tetragonal TlZn5NiPd11 [P4/mmm, no. 123] was studied in ML-r2SCAN, where its inverse volume compressibility equals 159 GPa.
Within ML-r2SCAN, tetragonal Nd3Ni3Si7 [P4_2/mnm, no. 136] is found to have an inverse volume compressibility of 119 GPa.
Mg2NiMo3F15 [C2/c] was studied in ML-r2SCAN+U, where its inverse volume compressibility equals 62 GPa.
Within ML-r2SCAN, tetragonal Sr4Cu3Au [P4/mmm, no. 123] is found to have an inverse volume compressibility of 34 GPa.
Within ML-r2SCAN, NbRuB3 [Cmcm] is found to have an inverse volume compressibility of 303 GPa.
SrMnSn [P4/nmm] was studied in ML-r2SCAN, where its inverse volume compressibility equals 42 GPa.
tetragonal Sc3Mg2Ru [P4/mmm, no. 123] was studied in ML-r2SCAN, where its inverse volume compressibility equals 62 GPa.
Within ML-r2SCAN, trigonal La10Dy5Hf3Bi18 [P3m1, no. 156] is found to have an inverse volume compressibility of 57 GPa.
Within ML-r2SCAN+U, triclinic V2CoCu5Ru2O18 [P1, no. 1] is found to have an inverse volume compressibility of 121 GPa.
Within ML-r2SCAN+rVV10, CsEuCl3 [Pm-3m] is found to have an inverse volume compressibility of 26 GPa.
orthorhombic MnNiIn4 [Imm2, no. 44] was studied in ML-r2SCAN, where its inverse volume compressibility equals 72 GPa.
trigonal Na2Sr4CuAu8 [P-3, no. 147] was studied in ML-r2SCAN, where its inverse volume compressibility equals 45 GPa.
Within ML-r2SCAN, orthorhombic ZrRh6Al5 [Cmmm, no. 65] is found to have an inverse volume compressibility of 204 GPa.
Within ML-r2SCAN, tetragonal Mg9Ti2In4Cu2Pd2 [P-4m2, no. 115] is found to have an inverse volume compressibility of 69 GPa.
Within ML-r2SCAN, orthorhombic HfP3 [Imm2, no. 44] is found to have an inverse volume compressibility of 101 GPa.
Within ML-r2SCAN, LaCu4As3 [P4bm] is found to have an inverse volume compressibility of 98 GPa.
orthorhombic La5IrGe2N [Cmc2_1, no. 36] was studied in ML-r2SCAN, where its inverse volume compressibility equals 57 GPa.
orthorhombic Sc4PtAs3 [Pmmm, no. 47] was studied in ML-r2SCAN, where its inverse volume compressibility equals 99 GPa.
Within ML-r2SCAN, tetragonal Ca6ZrScGa12Rh4 [P4/mmm, no. 123] is found to have an inverse volume compressibility of 70 GPa.
C4H8Br2YO4Pb2 [P-1] was studied in ML-r2SCAN+rVV10, where its inverse volume compressibility equals 22 GPa.
Within ML-r2SCAN, tetragonal KNaErTaO5 [P4/nmm, no. 129] is found to have an inverse volume compressibility of 83 GPa.
Within ML-r2SCAN, LaInNiSn2 [P4/nmm] is found to have an inverse volume compressibility of 76 GPa.
Within ML-r2SCAN+rVV10, Rb2LiInSb2 [Cmce] is found to have an inverse volume compressibility of 21 GPa.
Within ML-r2SCAN, triclinic ZrHf2Ir6 [P-1, no. 2] is found to have an inverse volume compressibility of 266 GPa.